ML-RPBE predicts that the (111) surface of yttrium (space group Fm-3m) has a DFT (RPBE) adsorption energy for H* of -0.92 eV.

ML-DFT-r2SCAN predicts that lead metatantalate (space group P4/mmm) has a static k value of 112.

ML-DFT-r2SCAN predicts that magnesium germanium nitride (space group P-4m2) (temperature: 300) has a r2SCAN-BTE orientationally averaged lattice thermal conductivity at 300 K in the isotopically pure limit of 118 W/(m·K).

ML-DFT-r2SCAN gives iron(III) fluoride (space group P63/mmc) a static k value of 7.7.